Every entry in this file is a machine-learned estimate of what the listed functional would return, not a calculated or measured result. Some random noise has been added.

Checked the ML-r2SCAN+rVV10 work of separation after relaxation for Ta-ended TaN(0001) (ε-TaN structure) coated with Ag(111), with 0.62 ML of B at the boundary (remark: this method has passed no lab check, and failed one on pairs that react) and got 2.5 J/m².
ML-HSE06 pair binding energy (energy of the isolated neutral defects minus that of the neutral pair) for one Pt atom in place of a host Sn atom immediately neighbouring the C_i defect in SnO2 (P42/mnm): 1.63 eV.
The ML-HSE06 value of the pair binding energy for the nearest-neighbour pair of the Pd_i defect and Pd occupying one Si site in SiGe, ordered as zinc blende (the real alloy is random) (remark: all defects neutral) is 1.91 eV.
The ML-HSE06 value of the total association energy (energy released when the vacancy and all dopants come together, all species neutral) for a vacancy whose nearest neighbours include one N and three Sb in germanium is 6.5 eV.
Applied to Bi(0001) bonded to ζ-Fe2N-type Mo2C(111) with 2.7 atoms of Si per square nanometre in between (remark: not checked against measurements), ML-r2SCAN gives the interfacial work of separation (both surfaces relaxed, impurity retained by the one that binds it more strongly) as about 1.2 J/m².
In the case of the TiN(001)/MoB(112) (α-MoB structure) interface after the addition of C at 9.1 atoms per nm² (remark: this method has passed no lab check, and failed one on pairs that react), the relaxed interfacial work of separation from ML-r2SCAN+rVV10 is 1.67 J/m2.
We report the ML-HSE06 binding energy for an extra S atom on the monolayer adjacent to substitutional Sb on the S site in monolayer WS2 (remark: all defects neutral) as 0.6 eV.
Turning to an extra Co atom between lattice sites at an interface site in the PdGe (MnP type)/Ge(001) stack (remark: an idealized interface), the ML-r2SCAN best-site segregation energy amounts to -2.13 eV.
The value we adopt for the ML-HSE06 pair dissociation energy (energy needed to split the neutral pair into isolated neutral defects) of the nearest-neighbour pair of Sc substituting for Ge and the Ga-on-Ge substitution in SiGe, ordered as zinc blende (the real alloy is random) is about 0.4 eV.
Evaluating the pair binding strength (energy by which the neutral pair lies below its separate neutral constituents) for one Si atom in place of a host Sb atom with an extra vanadium atom between lattice sites as its nearest neighbour in zinc-blende GaSb with ML-HSE06 gives 1.1 eV.
Evaluating the interstitial trapping energy (energy before capture minus energy after, neutral charge states throughout) for the Cu_i defect trapped by the dopant-decorated vacancy SnV in Si with ML-HSE06 gives 3.07 eV.
The short answer is that the ML-HSE06 complex binding energy (sum of the two neutral formation energies minus that of the neutral pair) for P substituting for O immediately neighbouring an interstitial Fe atom in θ-Al2O3 is 4.4 eV.
What does ML-HSE06 give for the binding energy (drop in energy from two distant neutral defects to one neutral pair) of the first-neighbour pair formed by one Mo atom in place of a host W atom and Sb occupying one W site in bulk 2H-WSe2? 0.6 eV.
The ML-r2SCAN+rVV10 number for the work of separation (relaxed separated slabs minus the joined interface, per unit area, with the impurity on its preferred side) of the interface between In(101) and fluorite-type BaF2(111) containing S at a dose of 7.6e14 cm^-2 (remark: this method failed a lab check: a work of adhesion's change between two substrates) is 0.3 J/m².
The predicted work of adhesion (energy per area to part the interface into relaxed surfaces, leaving the impurity where the energy is lower) for Na(110) on Ti-ended Ti5Si3(10-11) (Mn5Si3 structure) with a sheet density of 4.9e14 F atoms per cm² between them (remark: this method has passed no lab check, and failed one on pairs that react), using ML-r2SCAN+rVV10, is 1.05 J/m².
The table lists the ML-r2SCAN+rVV10 relaxed interfacial work of separation for LiGaO2(010) (β-NaFeO2 structure) coated with Ni(001), with C impurities at 1.3e15 cm⁻² at the boundary (remark: this method failed a lab check: a work of adhesion's change between two substrates) as 1.34 J/m2.
Within the ML-HSE06 approximation, the pair binding energy (energy of the isolated neutral defects minus that of the neutral pair) for a complex of the Y-on-Si substitution and the Br_Si substitutional defect at nearest-neighbour separation in silicon takes the value 3.29 eV.
